A fitted model's guesses for possibly hypothetical materials (not first-principles results)

We ran ML-r2SCANh on cubic Zn3YO3 in Im-3 and found that its formation energy from the elements is -1.95 eV per atom.
When orthorhombic Au3F5 in Pnma is calculated with ML-r2SCAN0, the high-frequency dielectric constant ε∞ is 4.95.
We ran ML-HSE06 on the point defect In_Cd in tetragonal ordered Hg0.75Cd0.25S in I-42m (remark: further charges may be stable) and found that its (+/0) level relative to the valence band maximum is 0.80 eV.
We ran ML-r2SCAN with HSE06's shift on amorphous La26.8Nb5.8Ta3.6O63.8 (remark: a learned potential made the glass; this method failed a lab check) and found that its predicted Tauc gap is 4.73 eV.
When monoclinic AuNiGaI2O9 in Pm is calculated with ML-GW (G0W0@HSE06), the predicted band gap is 3.68 eV.
When the point defect Sn_As in cubic ordered Ga0.75Al0.25As in P-43m is calculated with ML-HSE06 (remark: further charges may be stable), the (0/−) level relative to the valence band maximum is 0.36 eV.
We ran ML-r2SCAN on monoclinic LaKP2S6 in P2_1/c and found that its hole mass is 3.4 m₀.
We ran ML-HSE06 + spin-orbit coupling on In0.4375Al0.5625As/Zn0.5Cd0.5Se on InP(110) (remark: this method failed a lab check) and found that its VBO (In0.4375Al0.5625As relative to Zn0.5Cd0.5Se) is 0.67 eV.
When the Sc3In/c-BN(001) interface is calculated with ML-r2SCAN with HSE06 band edges (remark: this method failed a lab check), the φBn is 3.11 eV.
When interstitial H in BaGaF5 in P212121 (in the growth that favours it most) is calculated with ML-r2SCAN with HSE06 band edges (remark: further charges may be stable), the defect formation enthalpy with the Fermi energy at midgap is 0.60 eV.
When ZnW2Se5 in P3m1 is calculated with ML-r2SCAN, the formation energy from the elements is -0.58 eV per atom.
When the β-AlGaO3–β-AlIn0.5Ga0.5O3 heterointerface (substrate: β-Ga2O3(001)) is calculated with an ML model of a dielectric-dependent hybrid + spin-orbit coupling (remark: this method failed a lab check), the CBO (β-AlIn0.5Ga0.5O3 relative to β-AlGaO3) is -0.75 eV.
When the (100) surface of Si3H4 in P21/m (from the bulk band edges) is calculated with ML-r2SCAN, the ionization potential is 5.44 eV.
We ran ML-r2SCAN on amorphous SiO2/HfO2 with a mixed-oxide dipole layer (75% Mo, 25% Ge) (remark: a learned potential made the glass; this method failed a lab check; the HfO2 is largely crystalline) and found that its threshold-voltage change (ΔVTH) is -0.200 V.
We ran ML-HSE06 on monoclinic K2V(SO4)2·6H2O in P2_1/c and found that its predicted band gap is 4.56 eV.
When amorphous Hf17.3Al9.4Ga5.6Ba5.3O62.4 is calculated with ML-r2SCAN (remark: a learned potential made the glass), the static dielectric constant is 14.1.